glassy Si0.6Al0.28Ti0.12O1.86 | ML-r²SCAN+rVV10 (remark: a learned potential made the glass) | ρ 2.53 g/cm^3
glassy silicon calcium oxynitride (Ca/(Si+Ca) = 0.05, N/(N+O) = 0.51) | ML-r²SCAN+rVV10 (remark: a learned potential made the glass) | ρ 2.75 g/cm^3
amorphous Ga35Sn28Zn26Ge11 oxide | ML-r²SCAN+rVV10 (remark: a learned potential made the glass) | ρ 5.70 g/cm^3
amorphous Mg71Ni29 oxynitride with 14% N | ML-r²SCAN+rVV10 (remark: a learned potential made the glass) | ρ 3.55 g/cm^3
glassy Sr0.73Al0.27O1.13 | ML-r²SCAN+rVV10 (remark: a learned potential made the glass) | ρ 4.18 g/cm^3
glassy Ge0.8Ca0.11Si0.09O1.89 | ML-r²SCAN+rVV10 (remark: a learned potential made the glass) | ρ 3.72 g/cm^3
glassy Zr0.41Hf0.31Ta0.28O2.14 | ML-r²SCAN+rVV10 (remark: a learned potential made the glass) | ρ 7.46 g/cm^3
glassy Nb0.74Sc0.26O2.24 | ML-r²SCAN+rVV10 (remark: a learned potential made the glass) | ρ 4.34 g/cm^3
amorphous Hf59Zr23Al18 oxide | ML-r²SCAN+rVV10 (remark: a learned potential made the glass) | ρ 7.69 g/cm^3
glassy As0.15Te0.2Se0.65 | ML-r²SCAN+rVV10 (remark: a learned potential made the glass) | ρ 4.68 g/cm^3
glassy In0.66Zn0.22Ge0.12O1.45 | ML-r²SCAN+rVV10 (remark: a learned potential made the glass) | ρ 6.39 g/cm^3
amorphous (HfO2)0.77(Al2O3)0.132(SiO2)0.08(La2O3)0.017 | ML-r²SCAN+rVV10 (remark: a learned potential made the glass) | ρ 7.74 g/cm^3
amorphous S65Mg35 oxide | ML-r²SCAN+rVV10 (remark: a learned potential made the glass) | ρ 2.85 g/cm^3
glassy Si0.36Zr0.25Ta0.24La0.15O2.04 | ML-r²SCAN+rVV10 (remark: a learned potential made the glass) | ρ 5.14 g/cm^3
glassy silicon aluminum calcium oxynitride (Al/(Si+Al+Ca) = 0.31, Ca/(Si+Al+Ca) = 0.21, N/(N+O) = 0.6) | ML-r²SCAN+rVV10 (remark: a learned potential made the glass) | ρ 2.96 g/cm^3
amorphous Al34Ge31Se35 | ML-r²SCAN+rVV10 (remark: a learned potential made the glass) | ρ 4.18 g/cm^3
amorphous Al72Ba22Co6 oxynitride with 47% N | ML-r²SCAN+rVV10 (remark: a learned potential made the glass) | ρ 3.96 g/cm^3
amorphous Si77Ta23 oxynitride with 48% N | ML-r²SCAN+rVV10 (remark: a learned potential made the glass) | ρ 4.41 g/cm^3
glassy Ta0.64Ti0.3B0.06O2.29 | ML-r²SCAN+rVV10 (remark: a learned potential made the glass) | ρ 6.43 g/cm^3
glassy Si0.66Zr0.34O2 | ML-r²SCAN+rVV10 (remark: a learned potential made the glass) | ρ 3.18 g/cm^3
glassy tungsten silicon oxynitride (Si/(W+Si) = 0.42, N/(N+O) = 0.25) | ML-r²SCAN+rVV10 (remark: a learned potential made the glass) | ρ 5.54 g/cm^3
glassy Al0.46Hf0.26Sr0.2Nb0.08O1.61 | ML-r²SCAN+rVV10 (remark: a learned potential made the glass) | ρ 5.33 g/cm^3
glassy niobium strontium oxynitride (Sr/(Nb+Sr) = 0.05, N/(N+O) = 0.3) | ML-r²SCAN+rVV10 (remark: a learned potential made the glass) | ρ 4.81 g/cm^3
amorphous Hf54Ta28Si18 oxide | ML-r²SCAN+rVV10 (remark: a learned potential made the glass) | ρ 7.57 g/cm^3